GaSr2SiN in P21/m; ML-r²SCAN shifted to the HSE06 gap; estimated absorption onset energy minus bandgap 0.766 eV
In3TeSe3Br in R3m; ML-r²SCAN+rVV10 shifted to the HSE06 gap; estimated absorption onset energy minus bandgap 0.176 eV
NiLi4SO6 in C2; ML-r²SCAN+U shifted to the HSE06 gap; estimated absorption onset energy minus bandgap 0.224 eV
C10H6Br2Cl4CuN2 in C2/c; ML-r²SCAN+rVV10 shifted to the HSE06 gap; estimated absorption onset energy minus bandgap 0.114 eV
AgErMgSe3 in Cmcm; ML-r²SCAN+rVV10 shifted to the HSE06 gap (remark: 4f levels left out); estimated absorption onset energy minus bandgap 0.313 eV
RaSrBO3F in Cm; ML-r²SCAN shifted to the HSE06 gap; estimated absorption onset energy minus bandgap 1.085 eV
CeNa2Cs2S4 in C2/m; ML-r²SCAN+rVV10 shifted to the HSE06 gap; estimated absorption onset energy minus bandgap 0.238 eV
CsCu2NbTe4 in Ama2; ML-r²SCAN+rVV10 shifted to the HSE06 gap; estimated absorption onset energy minus bandgap 0.275 eV